junction between LaLuO3 and NaSbO3, strained to LaAlO3 (001) by an ML model of a dielectric-dependent hybrid + spin-orbit coupling (remark: this method failed a lab check) -> CBO (second layer − the first layer) -3.8 eV
β-Al0.75Ga1.25O3/β-Al1.5In0.25Ga0.25O3 on β-Al1.5In0.25Ga0.25O3(010) by an ML model of a dielectric-dependent hybrid + spin-orbit coupling (remark: this method failed a lab check) -> CBO (second layer − the first layer) 0.2 eV
junction between Sr0.5Pb0.5Sn0.75Ti0.25O3 and SrSnO3, strained to SrSnO3 (001) by an ML model of a dielectric-dependent hybrid + spin-orbit coupling (remark: this method failed a lab check) -> CBO (second layer − the first layer) -0.9 eV
junction between PbZrO3 and PbSnO3, strained to La0.5Bi0.5InO3 (001) by an ML model of a dielectric-dependent hybrid + spin-orbit coupling (remark: this method failed a lab check) -> CBO (second layer − the first layer) -0.8 eV
junction between SrZr0.25Hf0.75O3 and KTaO3, strained to BaSnO3 (001) by an ML model of a dielectric-dependent hybrid + spin-orbit coupling (remark: this method failed a lab check) -> CBO (second layer − the first layer) -2.2 eV
junction between β-Al0.5Ga1.5O3 and β-Al0.75In0.25GaO3, strained to β-Al0.25Ga1.75O3 (−201) by an ML model of a dielectric-dependent hybrid + spin-orbit coupling (remark: this method failed a lab check) -> CBO (second layer − the first layer) 0.2 eV
junction between β-Al0.25In0.5Ga1.25O3 and β-Al1.5Ga0.5O3, strained to β-Ga2O3 (001) by an ML model of a dielectric-dependent hybrid + spin-orbit coupling (remark: this method failed a lab check) -> CBO (second layer − the first layer) 1.4 eV
junction between Ba0.5Sr0.5TiO3 and NaSbO3, strained to Ba0.5Sr0.5TiO3 (001) by an ML model of a dielectric-dependent hybrid + spin-orbit coupling (remark: this method failed a lab check) -> CBO (second layer − the first layer) -1.2 eV
junction between β-In0.25Ga1.75O3 and β-Al1.5In0.5O3, strained to β-Al0.5Ga1.5O3 (001) by an ML model of a dielectric-dependent hybrid + spin-orbit coupling (remark: this method failed a lab check) -> CBO (second layer − the first layer) 1.0 eV
junction between β-Al0.75Ga1.25O3 and β-Al0.75In0.5Ga0.75O3, strained to β-Al0.25In0.25Ga1.5O3 (010) by an ML model of a dielectric-dependent hybrid + spin-orbit coupling (remark: this method failed a lab check) -> CBO (second layer − the first layer) -0.7 eV
junction between KTa0.75Nb0.25O3 and SrHfO3, strained to CaTiO3 (001) by an ML model of a dielectric-dependent hybrid + spin-orbit coupling (remark: this method failed a lab check) -> CBO (second layer − the first layer) 2.6 eV
junction between β-Al0.25In0.25Ga1.5O3 and β-Al1.5In0.25Ga0.25O3, strained to β-Al0.5In0.5GaO3 (010) by an ML model of a dielectric-dependent hybrid + spin-orbit coupling (remark: this method failed a lab check) -> CBO (second layer − the first layer) 0.9 eV
junction between KTa0.5Sb0.5O3 and KNbO3, strained to SrTiO3 (001) by an ML model of a dielectric-dependent hybrid + spin-orbit coupling (remark: this method failed a lab check) -> CBO (second layer − the first layer) -2.0 eV
junction between β-Al0.75Ga1.25O3 and β-Al1.25Ga0.75O3, strained to β-Al0.5Ga1.5O3 (001) by an ML model of a dielectric-dependent hybrid + spin-orbit coupling (remark: this method failed a lab check) -> CBO (second layer − the first layer) 0.5 eV
junction between PbSn0.5Ti0.5O3 and KTaO3, strained to BaTiO3 (001) by an ML model of a dielectric-dependent hybrid + spin-orbit coupling (remark: this method failed a lab check) -> CBO (second layer − the first layer) -0.3 eV
junction between NaSbO3 and SrHf0.25Ti0.75O3, strained to KNbO3 (001) by an ML model of a dielectric-dependent hybrid + spin-orbit coupling (remark: this method failed a lab check) -> CBO (second layer − the first layer) 1.6 eV